Surrogate-model predictions.

Zn2InTaN4 (I-42m), (102) surface by ML-r²SCAN+rVV10 -> specific surface energy 1.92 J/m²